ML-r²SCAN gives Nb3Ta2Pt in Cmmm a ρ × λ (best axis) of 9.1 ×10⁻¹⁶ Ω m².
ML-r²SCAN gives orthorhombic Al6GaSi2Pd3Rh5 in Pmm2, No. 25 a colour parameter L* of 73.2.
ML-r²SCAN predicts that tetragonal TiCoPt2 in P4/mmm, No. 123 has a −ε′/ε″ (633 nm) of 0.00.
ML-r²SCAN gives tetragonal MnTiC2 in I41/amd, No. 141 a current spin polarisation P of -5 %.
ML-HSE06 predicts that monoclinic NaTlO in C2/m, No. 12 has an estimated smallest valence-to-conduction band separation at the same k-point of 2.35 eV.
ML-r²SCAN + SOC predicts that monoclinic Se5H5AgO4 in P21, No. 4 has a conduction-band spin splitting Δ_c of 6.8 meV.
ML-r²SCAN gives tetragonal SrY5Hf2MnIn3 in P-421m, No. 113 a magnetic moment per atom of 0.001 Bohr magnetons per atom.
ML-r²SCAN+U shifted to the HSE06 gap predicts that rhombohedral Cr2Fe2W5O20 in R-3m, No. 166 has a birefringence value (Δn) at λ = 589 nm of 0.099.